{"formula": "rhombohedral SnC2N4", "sg": "R-3m", "xc": "ML-r2SCAN", "electronic part of the relative permittivity at the r²SCAN level": 3.78}
{"formula": "trigonal Fr2Rb2BiMoF12", "sg": "P-3m1", "xc": "ML-r²SCAN and HSE06", "optical permittivity ε_opt": 2.22}